# Estimates from a network trained on simulations for real and hypothetical materials (not first-principles results)

Compound  Space group  Case  Method  Remark  Ionization potential [eV]
SnMn2Sr2O8 (100)  C2/m, No. 12  from the bulk band edges  ML-HSE06  -  3.28
SnZnCaBa (110)  F-43m, No. 216  from the bulk band edges  ML-r2SCAN  -  2.86
FeSeO4 (150)  Cc, No. 9  from the bulk band edges  ML-HSE06  -  7.03
SiSbSe  C2/m  (100) surface, from the bulk band edges  ML-HSE06  -  4.93
Fe5CrP6O24 (1-10)  P1, No. 1  from the bulk band edges  ML-r²SCAN+U  -  7.13
HgZnMgCaSe4 (010)  P21, No. 4  from the bulk band edges  ML-r2SCAN  -  6.07
HfCd2Si4O12 (010)  P21/m, No. 11  from the bulk band edges  ML-HSE06  -  8.61
RbAg3Se2  C2/m  (001) surface, from the bulk band edges  ML-HSE06  -  2.88
Rb6InAs3  P21/m  (001) surface, from the bulk band edges  ML-HSE06  -  2.10
KAc2TaO6  C2/m  (201) surface, from the bulk band edges  ML-HSE06  -  5.58
MoZnTeO6 (011)  P21212, No. 18  from the bulk band edges  ML-HSE06  -  8.09
Cs3LiP2O7  C2221  (150) surface, from the bulk band edges  ML-r2SCAN  -  4.99
CaGe(BO3)2  C2/c  (100) surface, from the bulk band edges  ML-r2SCAN  -  7.45
Mn2NaNS (103)  P4mm, No. 99  from the bulk band edges  ML-r2SCAN  -  3.79
GaZn3YCdO7 (10-10)  P63mc, No. 186  from the bulk band edges  ML-HSE06  -  6.77
Sr2Ga2Te5  Pna21  (011) surface, from the bulk band edges  ML-r2SCAN  -  5.10
Zn2TeS  Cm  (010) surface, from the bulk band edges  ML-HSE06  -  5.75
SnZnNaSb (110)  P21, No. 4  from the bulk band edges  ML-HSE06  -  3.84
Ac4BaO7 (110)  C2/c, No. 15  from the bulk band edges  ML-HSE06  -  4.53
Ba3Fe2TiO8  P4/mmm  (001) surface, from the bulk band edges  ML-r2SCAN  -  3.10
NaTlBaO3  Cc  (001) surface, from the bulk band edges  ML-r2SCAN  -  4.29
BiGdF6 (013)  Amm2, No. 38  from the bulk band edges  ML-r2SCAN  -  8.29
HoAG (Al5Ho3O12)  -  (100) slab, from the bulk band edges  ML-r2SCAN  4f levels left out  7.16
SnMgSrSe4 (010)  Fdd2, No. 43  from the bulk band edges  ML-r²SCAN+rVV10  -  5.67